A fitted model's guesses for real and hypothetical materials (not calculations):

When a K/3C-SiC(001) stack is calculated with ML-r²SCAN with HSE06 band edges (remark: this method failed a lab check), the n-type Schottky barrier height is 0.8 eV. We ran ML-r²SCAN+rVV10 on TlSe2 [I-42d] and found that its mh* is 1.1 m_0. When the a-SiO2/a-HfO2 interface with Mg–Yb oxide interlayer (cation ratio 50:50) is calculated with ML-DFT (r2SCAN) (remark: a learned potential made the glass; this method failed a lab check; the HfO2 is largely crystalline), the ΔVt is -0.31 V. We ran ML-DFT (r2SCAN) on TaCu8Ag10Pt [P42] and found that its formation energy from the elements is 0.1 eV atom⁻¹. When a dilute Sc dopant in manganese [I-43m] is calculated with ML-DFT (r2SCAN), the solution enthalpy referenced to the pure solute element is -0.3 eV. When a-Si-Y-Ta-O-N (cation ratio Si:Y:Ta = 63:23:14, N/(N+O) = 0.27) is calculated with ML-r²SCAN+rVV10 (remark: a learned potential made the glass), the elastic modulus (E) is 110 GPa. We ran ML-DFT (r2SCAN) on amorphous Sc15Sb9Te76 (remark: a learned potential made the glass) and found that its low-frequency dielectric constant is 33. We ran an ML model of a learned potential on a-Si-Al-O-N (cation ratio Si:Al = 72:28, N/(N+O) = 0.4) and found that its volumetric mass density is 2.7 g/cm³.